Machine-learning estimates, not calculations

## tetragonal TaRu(111)/hexagonal LaZn5(10-10) junction
surrogate r²SCAN+rVV10 results
work of separation: 3.91 J/m²

## cubic Mo(100)/orthorhombic Cu3AsS4(110) junction
surrogate r²SCAN+rVV10 results
remark: this method failed a lab check: work of separation
work of separation: 3.56 J/m²

## cubic NaH(100)/monoclinic In2Ge2O7(111) junction
surrogate r²SCAN+rVV10 results
work of separation: 1.17 J/m²

## tetragonal Co2B(110)/cubic Fe(110) junction
surrogate r²SCAN+rVV10 results
work of separation: 4.8 J/m²

## hexagonal RhTe(10-10)/tetragonal CoPt(001) junction
surrogate r²SCAN+rVV10 results
work of separation: 2.67 J/m²

## hexagonal Lu(0001)/rhombohedral LiRhO2(10-14) junction
surrogate r²SCAN+rVV10 results
remark: this method failed a lab check: work of separation
work of separation: 4.56 J/m²

## cubic BaZrO3(110)/cubic Ca3SnO(110) junction
surrogate r²SCAN+rVV10 results
work of separation: 0.84 J/m²

## cubic PdAs2(111)/rhombohedral ZnTiO3(0001) junction
surrogate r²SCAN+rVV10 results
remark: this method failed a lab check: work of separation
work of separation: 1.04 J/m²

## rhombohedral NaRhO2(0001)/orthorhombic NdGaO3(110) junction
surrogate r²SCAN+rVV10 results
work of separation: 1.4 J/m²

## P63/mmc Lu(0001) on I4/mcm CoSn2(110)
surrogate r²SCAN+rVV10 results
work of separation: 2.89 J/m²

## P6/mmm TiB2(10-12) on Pm-3m Pd3Sn(100)
surrogate r²SCAN+rVV10 results
work of separation: 4.18 J/m²

## cubic Th3P4(110)/cubic TiCoSb(110) junction
surrogate r²SCAN+rVV10 results
work of separation: 2.4 J/m²

## cubic LaSb(100)/cubic LaSn3(100) junction
surrogate r²SCAN+rVV10 results
work of separation: 1.42 J/m²

## orthorhombic TlI(010)/orthorhombic Ca2SiO4(010) junction
surrogate r²SCAN+rVV10 results
work of separation: 0.65 J/m²

## cubic ScPt3(111)/hexagonal Tc(0001) junction
surrogate r²SCAN+rVV10 results
work of separation: 5.01 J/m²

## monoclinic Ni3Sn4(001)/monoclinic Ca3WO6(10-1) junction
surrogate r²SCAN+rVV10 results
remark: this method failed a lab check: work of separation
work of separation: 1.01 J/m²

## trigonal Ti2O(01-11)/trigonal MgBe2N2(10-11) junction
surrogate r²SCAN+rVV10 results
remark: this method failed a lab check: work of separation
work of separation: 2.63 J/m²

## cubic ZrMo2(111)/cubic YPo(100) junction
surrogate r²SCAN+rVV10 results
work of separation: 2.41 J/m²

## Fd-3m LiGa(111) on P42/mnm TaO2(110)
surrogate r²SCAN+rVV10 results
work of separation: 1.23 J/m²

## cubic RuAl(111)/cubic VIr3(111) junction
surrogate r²SCAN+rVV10 results
work of separation: 4.63 J/m²

## Pb(001) on CdF2(110) (fluorite structure)
surrogate r²SCAN+rVV10 results
remark: this method failed a lab check: a work of adhesion's change between two substrates
work of separation: 0.65 J/m²

## Au(111) on ZrSi2(001) (C49 structure)
surrogate r²SCAN+rVV10 results
remark: this method has passed no lab check, and failed one on pairs that react
work of separation: 2.52 J/m²

## cubic Mo3Ge(100)/tetragonal BaMoO4(001) junction
surrogate r²SCAN+rVV10 results
remark: this method failed a lab check: work of separation
work of separation: 1.13 J/m²

## P63/mmc Mg(10-10) on Imma Zn2SnO4(101) [spinel (111)]
surrogate r²SCAN+rVV10 results
remark: this method failed a lab check: work of separation
work of separation: 2.05 J/m²

## C2/c BiO2(100) on F-43m BN(110)
surrogate r²SCAN+rVV10 results
work of separation: 0.33 J/m²

## Pnma Ni3B(010) on Cmcm NbB(001)
surrogate r²SCAN+rVV10 results
work of separation: 5.64 J/m²

## cubic LaPd3(100)/hexagonal MgB2(10-11) junction
surrogate r²SCAN+rVV10 results
work of separation: 3.23 J/m²

## cubic LaSn3(110)/hexagonal Tm(0001) junction
surrogate r²SCAN+rVV10 results
work of separation: 2.48 J/m²

## P6/mmm AlB2(0001) on Fm-3m Ir(111)
surrogate r²SCAN+rVV10 results
work of separation: 5.38 J/m²

## orthorhombic IrGe(001)/orthorhombic PdSi(011) junction
surrogate r²SCAN+rVV10 results
work of separation: 3.39 J/m²

## cubic Fe(110)/hexagonal MgTe(10-10) junction
surrogate r²SCAN+rVV10 results
remark: this method failed a lab check: work of separation
work of separation: 1.24 J/m²

## SnSe(010) [Cmcm]/cubic K2Te(110) junction
surrogate r²SCAN+rVV10 results
work of separation: 0.39 J/m²